Machine-learning estimates, not calculations

Compound  System  Method  Remark  E_C − ε(-1/-2) [eV]
baddeleyite-type HfO2  substitutional Na on the Hf site immediately neighbouring Be at a site normally held by Hf  ML-HSE06  shallow levels aren't counted  3.98